These calculated values have been blurred a little, so none is exact

Calculations on the O–Sn complex (Oᵢ–Sn_{Hf}) in monoclinic HfO₂ [P2₁/c] with approximate HSE yield a binding energy of the complex (neutral defects, energy released on pairing) of 0.21 eV.